| compound | space group | case | functional | remark | result |
|---|---|---|---|---|---|
| ZnIr3 | Pm-3m | neutral vacancy on the iridium sublattice (V_Ir), Ir-rich | ML-r2SCAN meta-GGA | - | energy of formation 1.0 eV |
| BiTe2S | Cmcm | - | ML-r2SCAN+rVV10 | - | elastic shear modulus 13 GPa |
| carbon dioxide | P21/c | arsenic atom occupying a carbon lattice site (As_C), optimal growth conditions for forming the defect | ML-r2SCAN with HSE06 band edges | further charges may be stable | ΔHf (EF = E_VBM + Eg/2) 2.5 eV |
| LiHCl2 | Cm | - | ML-r2SCAN+rVV10 | - | conduction-band effective mass 0.5 m_e |
| AuAgPt2 | Fm-3m | - | ML-r2SCAN meta-GGA | - | plasma energy 6.6 eV |
| TaAg4Au | P63/mmc | - | ML-r2SCAN meta-GGA | - | plasma energy 4.6 eV |
| amorphous SiO2/HfO2 with an oxide layer of 50% Tm and 50% Ga | - | - | ML-r2SCAN meta-GGA | a learned potential made the glass; this method failed a lab check; the HfO2 is largely crystalline | threshold-voltage change (ΔVTH) -0.09 V |
| Cs2MnPb2Br8 | C2/m | - | ML-r2SCAN+U+rVV10 | - | conduction-band effective mass 0.7 m_e |
| BiCuBe6 | Fmmm | - | ML-r2SCAN meta-GGA | - | bulk modulus K 84 GPa |
| Au4TlSc13Zr2 | R-3m | - | ML-HSE06 hybrid DFT | - | predicted energy band gap 0.0 eV |
| GaSe monolayer/Ca2N | - | - | ML-r2SCAN+rVV10 with HSE06 band edges | this method failed a lab check | n-type Schottky barrier height 0.6 eV |
| AuAg2Cu6Ti3 | P4mm | - | ML-r2SCAN+rVV10 | - | bulk modulus K 153 GPa |
| Fr2Rb9H18Au5 | P4/nbm | - | ML-r2SCAN meta-GGA | - | predicted energy band gap 1.9 eV |
| melt-quenched amorphous Al22.4B11.8Na9.6O56.1 | - | - | ML-r2SCAN meta-GGA | a learned potential made the glass | εs 6.4 |
| film of Sr(0001) on MgGeAs2(110) | - | - | ML-r2SCAN+rVV10 with HSE06 band edges | this method failed a lab check | n-type Schottky barrier height 0.5 eV |
| Si3Pt/a-HfO2 interface | - | - | ML-r2SCAN meta-GGA | a learned potential made the glass | unrelaxed work of separation 2.2 J/m² |
| LuY15O24 | C2 | (11-1) surface | ML-RPBE | - | O adsorption energy (RPBE) 1.8 eV |
| Fe4Co2GeMoO12 | R3 | - | ML-r2SCAN+U | - | conduction-band effective mass 6 m_e |
| Zn2SSe | Cm | selenium on the zinc site (Se_Zn) | ML-r2SCAN+rVV10 with HSE06 band edges | further charges may be stable | (+1/0) CTL above the VBM 0.7 eV |
| PbBaSe2 | Pmn21 | - | ML-r2SCAN+rVV10 | - | effective mass of holes 0.6 m_e |
| Nb5N2 | P21 | - | ML-r2SCAN meta-GGA | - | bulk modulus K 242 GPa |
| ThAgRbCl6 | P-31c | - | ML-HSE06 hybrid DFT | - | predicted energy band gap 5.2 eV |
| KRb2LiBr4 | Cmcm | - | ML-HSE06 hybrid DFT | - | predicted energy band gap 5.4 eV |
| Fm-3m Al(111) on P4/nmm BiOCl(001) | - | - | ML-r2SCAN+rVV10 | this method failed a lab check | work of interfacial separation 0.3 J/m² |